CuK4Li3S8Zn4 in C2, monoclinic; ML-r2SCAN; enthalpy of formation -1.18 eV atom⁻¹
Tb3Ce2Te6 in C2/m; ML-r2SCAN; bulk resistivity at room temperature 54 micro-ohm cm
HoRh(110) on a BaH2(011) substrate; ML-r2SCAN+rVV10 with HSE06 band edges (remark: this method failed a lab check; 4f levels left out); Schottky barrier Φ_n 0.88 eV
BaS3Zn2 in Cmcm, orthorhombic; ML-HSE06; estimated band gap 3.00 eV
ordered BaIn0.5Al3.5 in P-4m2, tetragonal; ML-r2SCAN; plasma frequency 3.51 eV
AlCuPY in P4/nmm, tetragonal; ML-r2SCAN+rVV10; enthalpy of formation -0.86 eV atom⁻¹
a-S-Si-Te (23 at.% Si and 23 at.% Te, balance S); an ML model of a learned potential; specific mass 2.71 g/cm³
CdCl8H2Mn in C2/m, monoclinic; ML-HSE06; estimated band gap 1.73 eV
F18Pt9S3V in R-3m, rhombohedral, T/K = 300; ML-r2SCAN+U; isotopically pure κ_ph 3.4 W/m-K
a-Al-Se-S (30 at.% Se and 28 at.% S, balance Al); ML-r2SCAN (remark: a learned potential made the glass); static relative permittivity 9.0
Y(10-10) contact to single-layer α-In2Se3 (octahedral In down); ML-r2SCAN+rVV10; unrelaxed W_sep 6.33 J/m²
HgMnO6Ti2 in P63mc, hexagonal; ML-r2SCANh (remark: without LO-TO splitting); highest optical phonon frequency at Γ 750 cm-1
a-Se-Sb-S-Ba (23 at.% Sb, 21 at.% S and 15 at.% Ba, balance Se); ML-r2SCAN with HSE06's shift (remark: a learned potential made the glass; this method failed a lab check); estimated optical band gap (Tauc) 1.74 eV
Nb3Ge(100)/ZnO(10-10); ML-r2SCAN+rVV10 (remark: this method failed a lab check); interfacial work of separation 2.70 J/m²
ordered CdTe0.875Se0.125 in F-43m, cubic, H at an interstitial site, growth conditions giving the lowest defect formation energy; ML-r2SCAN+rVV10 with HSE06 band edges (remark: further charges may be stable); defect formation enthalpy with the Fermi energy at midgap 1.70 eV
Al3Au4Si in P4/mmm, tetragonal; ML-r2SCAN; estimated band gap 0.00 eV
BiBr4Ca3Hg2I3 in P-1, triclinic; ML-r2SCAN+rVV10; m_e* 0.59 m0
ScS(100) on a KPrTe2(10-14) substrate; ML-r2SCAN+rVV10 with HSE06 band edges (remark: this method failed a lab check; 4f levels left out); Schottky barrier Φ_n 0.18 eV
Ba6H8S in R-3, (10-11) surface; an ML model of the study of adsorption in HSE06+D4 (starting from r2SCAN's structures); adsorption energy ΔE_Cl calculated with HSE06+D4 -2.65 eV
PaAs(100)/Sr2In2O5(100); ML-r2SCAN+rVV10 (remark: this method failed a lab check); interfacial work of separation 2.82 J/m²
amorphous B38N47H15 at 2.411 g/cm³; ML-r2SCAN (remark: a learned potential made the glass); static relative permittivity 6.34
CdLiPS4 in I-4, tetragonal, (100) surface plane; an ML model of the study of adsorption in HSE06+D4 (starting from r2SCAN's structures); adsorption energy ΔE_H calculated with HSE06+D4 1.06 eV
Fe2InP3 in Cc, monoclinic, Au replacing Fe, growth conditions giving the lowest defect formation energy; ML-r2SCAN with HSE06 band edges (remark: further charges may be stable); defect formation enthalpy with the Fermi energy at midgap 1.82 eV
amorphous Te19As17Se25S39; ML-r2SCAN+D3 (remark: a learned potential made the glass); formation energy 0.03 eV atom⁻¹